Machine-learning estimates, not calculations

{"formula": "Fm-3m TaN(100) on C2/m TaAs2(10-1)", "xc": "ML-predicted r²SCAN+rVV10", "work of separation [J m-2]": 1.76}
{"formula": "CuAu-I-type MnPt (001) on a monoclinic Gd3BiO3 (100) substrate", "xc": "ML-predicted r²SCAN+rVV10", "remark": "this method failed a lab check: work of separation", "work of separation [J m-2]": 2.29}
{"formula": "face-centered cubic Al (100) on a rhombohedral Ni3Se2 (10-11) substrate", "xc": "ML-predicted r²SCAN+rVV10", "work of separation [J m-2]": 1.52}
{"formula": "A15 W (110) on a cubic YPt3 (111) substrate", "xc": "ML-predicted r²SCAN+rVV10", "work of separation [J m-2]": 4.58}
{"formula": "tetragonal Rb2CaH4 (001) on a cubic BaS (100) substrate", "xc": "ML-predicted r²SCAN+rVV10", "work of separation [J m-2]": 0.55}
{"formula": "hexagonal ScTe (10-11) on a 3C-Ag (100) substrate", "xc": "ML-predicted r²SCAN+rVV10", "work of separation [J m-2]": 1.66}
{"formula": "Fd-3m HfW2(100) on P42/mnm V8N(110)", "xc": "ML-predicted r²SCAN+rVV10", "work of separation [J m-2]": 4.9}
{"formula": "R-3m PtCoO2(0001) on Fd-3m ScNi2(111)", "xc": "ML-predicted r²SCAN+rVV10", "work of separation [J m-2]": 6.46}
{"formula": "hexagonal Hf (0001) on a tetragonal HfH2 (112) substrate", "xc": "ML-predicted r²SCAN+rVV10", "work of separation [J m-2]": 3.04}
{"formula": "trirutile-type MgTa2O6 (100) on a trigonal SrMg2Sb2 (10-11) substrate", "xc": "ML-predicted r²SCAN+rVV10", "work of separation [J m-2]": 0.64}
{"formula": "face-centered cubic Rh (111) on a hexagonal GaS (0001) substrate", "xc": "ML-predicted r²SCAN+rVV10", "remark": "this method failed a lab check: work of separation", "work of separation [J m-2]": 1.21}
{"formula": "cubic GaSb (100) on a cubic BeSe (110) substrate", "xc": "ML-predicted r²SCAN+rVV10", "work of separation [J m-2]": 0.27}
{"formula": "Pm-3m Pd3Sn(111) on R-3c TeO3(0001)", "xc": "ML-predicted r²SCAN+rVV10", "remark": "this method failed a lab check: work of separation", "work of separation [J m-2]": 2.48}
{"formula": "Fm-3m Al(100) on P42/mnm MoO2(001)", "xc": "ML-predicted r²SCAN+rVV10", "work of separation [J m-2]": 1.94}
{"formula": "Pm-3m ScAl3(111) on P4/nmm AcOCl(001)", "xc": "ML-predicted r²SCAN+rVV10", "remark": "this method failed a lab check: work of separation", "work of separation [J m-2]": 0.33}
{"formula": "hexagonal Co (0001) on a face-centered cubic Rh (100) substrate", "xc": "ML-predicted r²SCAN+rVV10", "work of separation [J m-2]": 4.7}
{"formula": "SiO2 (101) (P41212) on a rhombohedral IrF3 (0001) substrate", "xc": "ML-predicted r²SCAN+rVV10", "work of separation [J m-2]": 1.51}
{"formula": "monoclinic ZnV2O6 (001) on a cubic KCl (100) substrate", "xc": "ML-predicted r²SCAN+rVV10", "work of separation [J m-2]": 0.28}
{"formula": "tetragonal Mo5Ge3 (101) on a cubic Rb2Se (111) substrate", "xc": "ML-predicted r²SCAN+rVV10", "remark": "this method failed a lab check: work of separation", "work of separation [J m-2]": 0.93}
{"formula": "P4/nmm TaMoN(001) on R-3m RbLaS2(10-14)", "xc": "ML-predicted r²SCAN+rVV10", "remark": "this method failed a lab check: work of separation", "work of separation [J m-2]": 0.91}
{"formula": "Fm-3m Ac(110) on Im-3m Fe(110)", "xc": "ML-predicted r²SCAN+rVV10", "work of separation [J m-2]": 2.51}
{"formula": "cubic BP (111)B on a monoclinic PrCuS2 (001) substrate", "xc": "ML-predicted r²SCAN+rVV10", "work of separation [J m-2]": 1.15}
{"formula": "hexagonal Ta4AlC3 (0001) on a cubic GaAs (110) substrate", "xc": "ML-predicted r²SCAN+rVV10", "remark": "this method failed a lab check: work of separation", "work of separation [J m-2]": 2.81}
{"formula": "orthorhombic AlInN2 (010) [wurtzite (10-10)] on a scheelite-type SrZnF4 (001) substrate", "xc": "ML-predicted r²SCAN+rVV10", "work of separation [J m-2]": 1.28}
{"formula": "face-centered cubic Al (100) on a cubic Pd3Sn (110) substrate", "xc": "ML-predicted r²SCAN+rVV10", "work of separation [J m-2]": 3.96}
{"formula": "cubic LiZn (110) on a hexagonal Nb3Se4 (10-10) substrate", "xc": "ML-predicted r²SCAN+rVV10", "work of separation [J m-2]": 1.31}
{"formula": "Pm-3m HoMg(100) on C2/m TaAs2(20-1)", "xc": "ML-predicted r²SCAN+rVV10", "work of separation [J m-2]": 3.11}
{"formula": "cubic LuPd (100) on an orthorhombic ZrGe2 (021) substrate", "xc": "ML-predicted r²SCAN+rVV10", "work of separation [J m-2]": 2.92}
{"formula": "Sc (0001) in contact with TaN-terminated TaN (10−11) (tungsten carbide type)", "xc": "ML-predicted r²SCAN+rVV10", "remark": "this method has passed no lab check, and failed one on pairs that react", "work of separation [J m-2]": 4.17}
{"formula": "P-3m1 HfTe2(0001) on Pm-3m PaIr3(100)", "xc": "ML-predicted r²SCAN+rVV10", "work of separation [J m-2]": 1.39}
{"formula": "hexagonal SrCuAs (10-10) on a cubic CdS (100) substrate", "xc": "ML-predicted r²SCAN+rVV10", "work of separation [J m-2]": 0.96}
{"formula": "Fm-3m GeTe(100) on R-3m TlBiTe2(10-14)", "xc": "ML-predicted r²SCAN+rVV10", "work of separation [J m-2]": 0.5}